{"compound": "Fm-3m Au(100) on I4/mmm CsAuCl3(001)", "method": "ML-r2SCAN+rVV10 with HSE06 band edges", "remark": "this method failed a lab check", "electron barrier [eV]": 0.21}
{"compound": "InF₃(10-14) covered by FePt(001), coincidence cell 2", "method": "ML-r2SCAN+rVV10 with HSE06 band edges", "remark": "this method failed a lab check", "electron barrier [eV]": 1.00}
{"compound": "KLuS₂(0001) covered by TaN(10-11) (P-6m2)", "method": "ML-r2SCAN+rVV10 with HSE06 band edges", "remark": "this method failed a lab check", "electron barrier [eV]": 2.98}
{"compound": "C2/c Pd5B2(100) on R-3m MgCN2(11-20)", "method": "ML-r2SCAN+rVV10 with HSE06 band edges", "remark": "this method failed a lab check", "electron barrier [eV]": 2.68}
{"compound": "Cmc21 WP2(021) on Fd-3m ZnGa2O4(100)", "method": "ML-r2SCAN+rVV10 with HSE06 band edges", "remark": "this method failed a lab check", "electron barrier [eV]": 0.61}
{"compound": "MgTi₂O₅(001) covered by NbGa₃(101)", "method": "ML-r2SCAN+rVV10 with HSE06 band edges", "remark": "this method failed a lab check", "electron barrier [eV]": 0.69}
{"compound": "Pm-3m TaIr3(100) on F-43m CdS(100)", "method": "ML-r2SCAN+rVV10 with HSE06 band edges", "remark": "this method failed a lab check", "electron barrier [eV]": 0.81}
{"compound": "Lu₂SiO₅(10-1) covered by Pt₂Si(101)", "method": "ML-r2SCAN+rVV10 with HSE06 band edges", "remark": "this method failed a lab check", "electron barrier [eV]": 2.88}